ML-r2SCAN+rVV10 predicts that monolayer WSSe (Se side down) on Cu(111) has a Wad (unrelaxed) of 0.73 J m⁻². ML-r2SCAN+rVV10 predicts that copper(100)/1L molybdenum diselenide has a Wad (unrelaxed) of 0.99 J m⁻². ML-r2SCAN+rVV10 gives tantalum carbide (100)/1L WSi2N4 a Wad (unrelaxed) of 0.44 J m⁻². ML-r2SCAN+rVV10 gives arsenic(0001)/1L zirconium trisulfide a Wad (unrelaxed) of 0.30 J m⁻². ML-r2SCAN+rVV10 gives monolayer ZrNCl on Pb(110) a Wad (unrelaxed) of 0.31 J m⁻². ML-r2SCAN+rVV10 predicts that monolayer α-In2Se3 (octahedral In down) on Ti2CCl2 has a Wad (unrelaxed) of 0.24 J m⁻². ML-r2SCAN+rVV10 predicts that Td-MoTe2/1L gallium telluride has a Wad (unrelaxed) of 0.22 J m⁻². ML-r2SCAN+rVV10 gives dicalcium nitride/1L h-BN a Wad (unrelaxed) of 0.42 J m⁻².